According to ML-r2SCAN with HSE06 band edges, a Pd-on-Cd substitution in Cu₂CdSiSe₂S₂ (C2) (remark: further charges may be stable) has a (0/1−) defect level above the top of the valence band of 0.9 eV.

At the ML-r2SCAN level, LaB₂TaO₇ (Cmcm) shows a static ε_r of 18.